{"formula": "zinc chloroborate boracite(10-14) surface", "case": "from the bulk band edges", "xc": "ML-HSE06 hybrid DFT", "ionization potential [eV]": 8.89}
{"formula": "GeSb₂O₇(111) surface", "sg": "Cmmm, no. 65", "case": "from the bulk band edges", "xc": "ML-r2SCAN meta-GGA", "ionization potential [eV]": 7.94}
{"formula": "YCr₂AsO₈(010) surface", "sg": "Cm, no. 8", "case": "from the bulk band edges", "xc": "ML-HSE06 hybrid DFT", "ionization potential [eV]": 6.99}
{"formula": "BaHf₄N₆(010) surface", "sg": "C2/m, no. 12", "case": "from the bulk band edges", "xc": "ML-r2SCAN meta-GGA", "ionization potential [eV]": 3.68}
{"formula": "MgNiGe₃O₈(10-11) surface", "sg": "P6₃/m, no. 176", "case": "from the bulk band edges", "xc": "ML-HSE06 hybrid DFT", "ionization potential [eV]": 8.22}
{"formula": "Ta₂CdMo₂As₂O₁₇(10-14) surface", "sg": "R-3m, no. 166", "case": "from the bulk band edges", "xc": "ML-HSE06 hybrid DFT", "ionization potential [eV]": 9.36}
{"formula": "Fe₇(AsO₄)₆(010) surface", "sg": "P-1, no. 2", "case": "from the bulk band edges", "xc": "ML-r²SCAN+U", "ionization potential [eV]": 6.04}
{"formula": "Cs₂TcI₄Cl₂(103) surface", "sg": "I4/mmm, no. 139", "case": "from the bulk band edges", "xc": "ML-HSE06 hybrid DFT", "ionization potential [eV]": 6.44}
{"formula": "Na₄Cr₄AsRhO₁₈(010) surface", "sg": "P-1, no. 2", "case": "from the bulk band edges", "xc": "ML-r2SCAN meta-GGA", "ionization potential [eV]": 6.15}
{"formula": "iron(III) metaphosphate(010) surface", "sg": "Cc, no. 9", "case": "from the bulk band edges", "xc": "ML-r²SCAN+U", "ionization potential [eV]": 9.69}
{"formula": "W₄SO₃F₁₆(001) surface", "sg": "P1, no. 1", "case": "from the bulk band edges", "xc": "ML-r²SCAN+U", "ionization potential [eV]": 9.21}
{"formula": "TlVTeO6", "sg": "Ima2", "case": "(010) surface, from the bulk band edges", "xc": "ML-HSE06 hybrid DFT", "ionization potential [eV]": 8.04}
{"formula": "Ba(OH)I·4H₂O(001) surface", "sg": "P-1, no. 2", "case": "from the bulk band edges", "xc": "ML-HSE06 hybrid DFT", "ionization potential [eV]": 6.48}
{"formula": "Ca₅Si₂N₆(100) surface", "sg": "C2/c, no. 15", "case": "from the bulk band edges", "xc": "ML-r2SCAN meta-GGA", "ionization potential [eV]": 2.44}
{"formula": "zirconium diphosphate(001) surface", "sg": "P-1, no. 2", "case": "from the bulk band edges", "xc": "ML-HSE06 hybrid DFT", "ionization potential [eV]": 9.97}
{"formula": "Ca₂P₆O₁₇(100) surface", "sg": "P2₁, no. 4", "case": "from the bulk band edges", "xc": "ML-r2SCAN meta-GGA", "ionization potential [eV]": 8.83}
{"formula": "Sr2AsF8", "sg": "C2/m", "case": "(010) surface, from the bulk band edges", "xc": "ML-HSE06 hybrid DFT", "ionization potential [eV]": 7.35}
{"formula": "VF(WF4)", "sg": "Pnma", "case": "(101) surface, from the bulk band edges", "xc": "ML-HSE06 hybrid DFT", "ionization potential [eV]": 5.13}
{"formula": "Ba₂GeP₂(010) surface", "sg": "P2₁/c, no. 14", "case": "from the bulk band edges", "xc": "ML-HSE06 hybrid DFT", "ionization potential [eV]": 2.86}
{"formula": "NaBaBS₃(20-1) surface", "sg": "C2/m, no. 12", "case": "from the bulk band edges", "xc": "ML-HSE06 hybrid DFT", "ionization potential [eV]": 5.33}
{"formula": "MnO(OH)", "sg": "P21/c", "case": "(10-1) surface, from the bulk band edges", "xc": "ML-HSE06 hybrid DFT", "ionization potential [eV]": 6.51}
{"formula": "AsS₂(31-2) surface", "sg": "C2/m, no. 12", "case": "from the bulk band edges", "xc": "ML-r²SCAN+rVV10", "ionization potential [eV]": 5.40}
{"formula": "PtSnS₃(210) surface", "sg": "Pnma, no. 62", "case": "from the bulk band edges", "xc": "ML-HSE06 hybrid DFT", "ionization potential [eV]": 5.44}
{"formula": "K3SnTe3", "sg": "P21/c", "case": "(010) surface, from the bulk band edges", "xc": "ML-r²SCAN+rVV10", "ionization potential [eV]": 3.80}
{"formula": "Y3Sc2Ga3O12", "sg": "Ia-3d", "case": "(110) surface, from the bulk band edges", "xc": "ML-HSE06 hybrid DFT", "ionization potential [eV]": 7.33}
{"formula": "Ce₂Si₂S₇(01-1) surface", "sg": "P-1, no. 2", "case": "from the bulk band edges", "xc": "ML-r²SCAN+rVV10", "ionization potential [eV]": 5.52}
{"formula": "AgCuF₆(2-1-12) surface", "sg": "P312, no. 149", "case": "from the bulk band edges", "xc": "ML-HSE06 hybrid DFT", "ionization potential [eV]": 10.55}
{"formula": "Hf₂Ni₂InSb(103) surface", "sg": "I-42d, no. 122", "case": "from the bulk band edges", "xc": "ML-HSE06 hybrid DFT", "ionization potential [eV]": 4.34}
{"formula": "La₂Nd₄Br₅O₁₀(010) surface", "sg": "P-1, no. 2", "case": "from the bulk band edges", "xc": "ML-r²SCAN+rVV10", "remark": "4f levels left out", "ionization potential [eV]": 6.16}
{"formula": "nickel(II) oxide(10-10) surface", "sg": "P6₃/mmc, no. 194", "case": "from the bulk band edges", "xc": "ML-HSE06 hybrid DFT", "ionization potential [eV]": 6.43}
{"formula": "Y₃CuTe₅(110) surface", "sg": "Pbam, no. 55", "case": "from the bulk band edges", "xc": "ML-r²SCAN+rVV10", "ionization potential [eV]": 5.09}
{"formula": "zinc chromite(001) surface", "sg": "Pnma, no. 62", "case": "from the bulk band edges", "xc": "ML-r²SCAN+U", "ionization potential [eV]": 5.97}